{"compound": "Hf3ScSe8", "space_group": "R-3m, #166", "method": "ML-r²SCAN+rVV10", "plasma energy [eV]": 2.15}
{"compound": "AlGaO2", "space_group": "R-3m, #166", "system": "(12-32) facet", "method": "ML-r2SCAN", "vacuum work function [eV]": 4.24}